According to ML-r2SCAN+rVV10, NiAl(110) on CaSnO3(001) (orthorhombic perovskite structure) (remark: this method failed a lab check) has a work of separation W_sep of 2.05 J m⁻².

According to ML-r2SCAN, Ta-Si-Y-O-N glass (cation ratio Ta:Si:Y = 47:37:16, N/(N+O) = 0.4) (remark: a learned potential made the glass) has an estimated electronic gap counting tail states of 2.60 eV.

At the ML-r2SCANh level, the titanium protactinium oxide Ti4Pa2O13 (space group Ima2, #46) (remark: without LO-TO splitting) shows an ω_max(Γ) of 848 1/cm.

According to ML-r2SCAN+U, Ni2P2O7 (space group P21/c) has a hole eff. mass of 8.7 m0.

At the ML-r2SCAN+rVV10 with HSE06 band edges level, monolayer zirconium diselenide/CuZn(110) (remark: this method failed a lab check) shows an n-type SBH of 0.24 eV.

At the ML-r2SCAN level, the interface between ZnZr and a-HfO2 (remark: a learned potential made the glass) shows an unrelaxed interfacial separation energy per unit area of 2.71 J m⁻².

At the ML-r2SCAN with HSE06 band edges level, Pd3B on F-terminated diamond(001) (remark: this method failed a lab check) shows an n-type SBH of 1.38 eV.

At the ML-r2SCAN level, gallium nitride (10-10) with a CuGa2 overlayer shows an interfacial energy γ of 1.11 J m⁻².

At the ML-r2SCAN+rVV10 level, the (0001) surface plane of cesium rubidium strontium bromide CsRbSr2Br6 (space group P3m1, #156) shows an ionisation energy of 6.33 eV.

According to ML-r2SCAN, the V-Ta-Cr compound VTaCr (space group I4mm, #107) has a K0 of 207 GPa.

According to ML-r2SCAN, the magnesium palladium nickel phosphide MgPd4NiP (space group P4/mmm, #123) has a G of 64 GPa.

At the ML-r2SCAN+rVV10 level, cubic cadmium sulfide (110) on a monoclinic ditellurium pentoxide (001) substrate (remark: this method failed a lab check) shows a work of separation W_sep of 0.58 J m⁻².

According to ML-r2SCAN with HSE06 band edges, interstitial Ge in GeSi3 (space group P-4m2) (remark: further charges may be stable) has an acceptor ionization energy (0/-) of 1.04 eV.

According to ML-r2SCAN+rVV10, tetragonal RuIn3(101) on an orthorhombic SrSi6N8(010) substrate (remark: this method failed a lab check) has a work of separation W_sep of 1.77 J m⁻².

According to ML-r2SCAN, the Hf-Co-Sn compound Hf6CoSn2 (space group P-62m, #189) has a bare plasma frequency ωpl of 3.74 eV.

According to ML-HSE06, CrSi2P4 (space group R3m, #160) has an estimated band gap Eg of 0.70 eV.